Properties predicted by machine learning for possibly hypothetical materials:

## ordered W0.75Mo0.25Se1.5S0.5 in P3m1, (11-20) facet, from the bulk band edges
ML-r2SCAN+rVV10 results
ionization potential (IP): 5.10 eV

## La2MgO4 in C2/c
ML-r²SCAN results
average linear thermal expansion coefficient at 300 K: 11.3 10⁻⁶/K

## Li4CaCdSi2O8 in C2/c
ML-HSE06 results
ion-clamped dielectric constant: 2.85

## amorphous HfScON (26.2 at.% Hf, 14.1 at.% Sc, 31.6 at.% O and 28 at.% N)
ML-r2SCAN with HSE06's shift results
remark: a learned potential made the glass; this method failed a lab check
estimated Tauc optical gap: 3.27 eV

## Ga2NV3 in P4_132, neutral missing N atom, at the N-rich extreme
ML-r²SCAN results
defect formation enthalpy ΔH_f: 2.89 eV

## YCo2Ge2 in I4/mmm
ML-r²SCAN results
incompressibility: 124 GPa

## MnCrSbS6 in P42nm
ML-r2SCAN+U results
electron band mass: 1.32 mₑ

## LaMoO6Sr2 in P2_1/c
ML-r2SCAN+U results
electron band mass: 1.25 mₑ

## AgNaO6Sb2 in R-3
ML-HSE06 results
estimated band gap E_g: 2.30 eV

## Ga-Sb-In-Si glass (30 at.% Sb, 13 at.% In and 9 at.% Si, balance Ga)
ML-r²SCAN results
remark: a learned potential made the glass
static dielectric constant: 25.9

## MgInSiN3 in P61
ML-r²SCAN results
G: 87 GPa

## O12Sn3W2 in Pbcn, (011) facet
ML-RPBE results
RPBE adsorption energy of O: 3.35 eV